| compound | space group | theory | result |
|---|---|---|---|
| cubic Sr2CoH6 | Fm-3m, cubic | ML-r²SCAN | absolute spin polarisation at the Fermi level 13.2 % |
| trigonal Ba3MnCo2O8 | P-3m1, trigonal | ML-r²SCAN+U shifted to the HSE06 gap | direct optical absorption coefficient α at λ = 589 nm 0.0 per μm |